Neural-network predictions for possibly hypothetical materials (not calculations)

RbGdTe2 in R-3m, (01-15) surface, from the bulk band edges
functional: ML-r2SCAN+rVV10
VBM depth below vacuum: 4.45 eV

CoAgCSeO6 in C2/c, (101) surface, from the bulk band edges
functional: ML-r2SCAN+U
VBM depth below vacuum: 6.36 eV

CsNaO in P4/nmm, (100) surface, from the bulk band edges
functional: ML-DFT-r2SCAN
VBM depth below vacuum: 2.21 eV

Sr2Ca2Hf3S10 in R-3, (01-12) surface, from the bulk band edges
functional: ML-DFT-HSE06
VBM depth below vacuum: 5.97 eV

GeMgO3(01-12) surface in R-3, from the bulk band edges
functional: ML-DFT-HSE06
VBM depth below vacuum: 8.04 eV

BiBrF3Rb(01-1) surface in P-1, from the bulk band edges
functional: ML-DFT-HSE06
VBM depth below vacuum: 7.26 eV

AlF6Tc(01-12) surface in R-3, from the bulk band edges
functional: ML-r2SCAN+U
VBM depth below vacuum: 8.08 eV

O2Rb(100) surface in Pa-3, from the bulk band edges
functional: ML-DFT-HSE06
VBM depth below vacuum: 4.86 eV

Bi2FInO4(001) surface in I-4m2, from the bulk band edges
functional: ML-DFT-HSE06
VBM depth below vacuum: 6.41 eV

Al2O6Te(0001) surface in P-6m2, from the bulk band edges
functional: ML-DFT-HSE06
VBM depth below vacuum: 9.47 eV

O4WY(111) surface in Cmmm, from the bulk band edges
functional: ML-DFT-HSE06
VBM depth below vacuum: 5.02 eV

Se3TaTl(101) surface in Pnma, from the bulk band edges
functional: ML-DFT-r2SCAN
VBM depth below vacuum: 5.07 eV